Estimates, from a fitted model

Columns: ML-estimated Debye temperature θ_D [kelvin]; ML-estimated heat of formation [eV/atom]; ML-estimated volume per atom [Å³]; ML-estimated incompressibility [gigapascals]; ML-estimated Youngs modulus [GPa]
Mn4Ir2O (Fd-3m) | 345 -0.68 13.08 165 223
Mg4Si6Pd7 | 345 -0.67 15.15 132 149
Mn6Mo6C | 424 -0.08 12.89 228 265
Ta2V3.35Si0.65 | 376 -0.26 14.94 198 248
In5Au4As4 | 172 -0.15 22.1 77 63
Si2RuSe | 408 -0.50 16.77 127 173
Fe0.78Mn0.27Te | 173 -0.21 23.1 28.7 42.9
Rb2Cr3P3 | 242 -0.48 22.1 34.9 52
GdCr2SiC | 444 -0.46 14.26 131 210
HfV2B4 | 775 -0.85 9.52 239 486
Tm2Mn21B6 | 503 -0.23 11.52 155 240
Mg3Zr3ZnF20 | 434 -3.82 14.45 62 102
Mn4Pd2O | 307 -0.72 13.86 116 138
Mn3Co8O5 | 413 -0.95 10.56 173 162
Ni2Sn | 309 -0.23 13.53 156 138
MgAl2Cr2HgO8 | 517 -2.62 10.67 172 195
Gd6FeSb2 | 199 -0.69 27.7 52 75
HoGe2Rh2 (I4/mmm) | 314 -0.90 17.16 140 169
LuKAs2 | 214 -0.95 26.6 42.4 60
SrNaP | 332 -0.97 25.5 41.7 69
Er2Hf2O7 | 458 -3.85 12.87 175 242
AlMn2 | 576 -0.20 12.41 150 244
Ti(CoSn)6 | 374 -0.19 16.13 141 197
GdMg2Bi2Se2O4 | 273 -2.03 17.35 74 101
TaNiSn | 299 -0.22 17.30 154 183
Rb5Ag3Sn2Hg2S10 | 170 -0.78 27.7 23.1 30.7
La5Ge2Ru3 | 187 -0.59 25.1 68 62
Sr3Pt2O7 | 346 -2.02 13.53 131 141
BaSe0.75S0.25 | 211 -2.35 34.8 42.7 60
ErRh3Si | 345 -0.95 15.45 179 210
MnSiCu2 | 339 -0.13 12.33 125 128
Ag2ZnGeSe4 | 197 -0.39 24.4 51 46.8